Learned estimates of DFT results for possibly hypothetical materials (not first-principles results):

Q: What does ML-r2SCAN+rVV10 give for C₁₀H₁₂BrNO₃ in P2₁, no. 4?
A: The hole eff. mass is 9 m_e.